Rough figures, taken from calculations and perturbed at random

| Formula | Case | Method | Binding energy (positive if they attract) (F_O(-1) + Hf_Al(-1) → F_O–Hf_Al(-2)) [eV] |
|---|---|---|---|
| θ-Al2O3 | F substituting for O immediately neighbouring Hf occupying one Al site | approximate HSE06 | 1.85 |